Estimates, from a fitted model

Columns: ML-estimated energy gap [electron-volts]; ML-estimated hardness [GPa]; ML-estimated formation enthalpy [eV/at.]
Al$_{2}$Li$_{4}$O$_{6}$Sr is 6.57 5.8 -2.9
CCl$_{2}$N$_{3}$Pb$_{2}$ is 3.12 1.0 -0.19
Cd$_{6}$Mg$_{6}$S$_{14}$Zr is 2.96 2.1 -1.3
O$_{7}$SSb$_{2}$Zn is 4.13 3.6 -1.6
HoInSe$_{3}$ (Pnma, no. 62) is 1.58 2.1 -1.4
Cs2.85Rb0.15TbCl6 is 6.49 0.60 -2.5
NaInTe$_{0.82}$S$_{1.18}$ is 2.25 1.2 -0.9
PbS2 is 1.08 1.6 -0.36
Ag$_{3}$KS$_{2}$ is 1.29 0.52 -0.50
Li$_{0.1}$Na$_{1.9}$TeC$_{2}$ is 2.56 1.8 -0.18
CsDyO$_{3}$Sr is 4.97 4.6 -3.0
BaMgNb$_{2}$O$_{7}$ is 3.71 7.4 -3.1
Te$_{0.98}$PdW$_{0.02}$O$_{3}$ is 2.21 4.0 -0.9
Cs3I1.08Sb0.92Br9 is 1.79 0.68 -1.2
NdV0.94Os0.06O4 is 2.89 6.0 -3.1
SnGe0.94Si0.06 is 0.37 4.1 0.00